Formula; Symmetry; Method; Remark; ω_max(Γ) [1/cm]
MgCd₄S₅; R3m; ML-r2SCAN+rVV10; without LO-TO splitting; 361
CoPd(SeO₃)₂; Pmma; ML-r²SCAN; without LO-TO splitting; 834
MgTiO₃; Ibam; ML-r²SCAN; without LO-TO splitting; 854
Hf₄Ni₂Ir₃S₃; I4̄m2; ML-r²SCAN; without LO-TO splitting; 339